None of the values below was calculated or measured; each is a machine-learned estimate of what the named method would yield. Some random noise has been added.

Within the ML-estimated HSE06 approximation, the binding energy (neutral pair relative to its separate neutral parts, positive if bound) for the 1NN complex of one As atom in place of a host O atom with Ru on the Be sublattice in BeO takes the value 6.7 eV.
With the ML-estimated HSE06 functional, the neutral-interstitial binding energy for the Nb_i defect attached to a single Bi4V defect in silicon works out to 0.40 eV.
Our ML-estimated r2SCAN estimate of the segregation energy for substitutional P at an interface site in the TaSn2/SiGe(001) stack (remark: an idealized interface) is -0.45 eV.
If you need the work of separation after relaxation for ruthenium diboride-type RuB2(110) covered first with 3.8e14 atoms/cm² of Si and then with Bi(0001) (remark: this method has passed no lab check, and failed one on pairs that react), ML-estimated r2SCAN+rVV10 gives about 0.8 J/m2.
Method: ML-estimated r2SCAN; property: interfacial segregation energy; structure: the Ta interstitial at the interface of PdSn4 on Si(110) (remark: an idealized interface); value: -1.8 eV.
For a system consisting of a single F interstitial at the interface that Si(001) forms with amorphous Y0.6B0.4O1.5 (remark: an idealized interface; a learned potential made the glass), the ML-estimated r2SCAN segregation energy per atom (most stable interface position minus a position inside the semiconductor) is about -2.63 eV.
Applied to the Fe_i defect next to Mn at an interstitial site in Si, ML-estimated HSE06 gives the neutral binding energy (referenced to the two isolated neutral defects, positive if pairing is favoured) as about 1.5 eV.
For Ta-ended tungsten carbide-type TaN(0001) covered first with 12.0 atoms/nm² of F and then with Ni(111) (remark: not checked against measurements), ML-estimated r2SCAN gives the work of separation as 0.13 J/m².
The short answer is that the ML-estimated HSE06 defect-pair binding energy for P occupying one Sc site as a nearest neighbour of an extra Cu atom between lattice sites in Sc2O3 (remark: all defects neutral) is 2.04 eV.
ML-estimated HSE06 puts the pairing energy (isolated neutral defects minus neutral pair, positive if bound) for an extra Li atom between lattice sites immediately neighbouring vanadium on the Ga sublattice in crystalline InGaZnO4, with Ga and Zn ordered in rows at about 0.5 eV.
Checked the ML-estimated r2SCAN segregation energy (minimum dopant energy over interface sites minus its energy within the semiconductor) for one Zr atom in an interstitial position at the interface that Si(001) forms with Cu (fcc) (remark: an idealized interface) and got -2.07 eV.
ML-estimated r2SCAN puts the interfacial segregation energy for the Te_Si substitutional defect at the plane of contact between PdSn3 and Si(001) (remark: an idealized interface) at about -1.9 eV.
At the ML-estimated r2SCAN+rVV10 level, the work of separation (relaxed separated slabs minus the joined interface, per unit area, with the impurity on its preferred side) for the Bi(0001)/ThO2(111) (fluorite structure) boundary decorated with Cl at a dose of 1.1e15 cm^-2 (remark: this method failed a lab check: a work of adhesion's change between two substrates) is 0.45 J/m2.
ML-estimated r2SCAN puts the interfacial segregation energy for Mg occupying one Si site at the ZrVSi/Si(001) interface (remark: an idealized interface) at -1.9 eV.
Question: For a complex of an interstitial W atom and the P-on-Ge substitution at nearest-neighbour separation in Ge (Fd-3m), what is the pair binding strength (energy by which the neutral pair lies below its separate neutral constituents) in ML-estimated HSE06? Answer: 0.47 eV.
Evaluating the pairwise binding energy for a complex of substitutional Ta on the Ge site and Mg at a site normally held by Ge at nearest-neighbour separation in SiGe (F-43m) (remark: all defects neutral) with ML-estimated HSE06 gives about 1.61 eV.
